Formula  Symmetry  Method  Free-carrier plasma frequency [eV]
MnH2Te2  C2/m  ML-r2SCAN+rVV10  2.5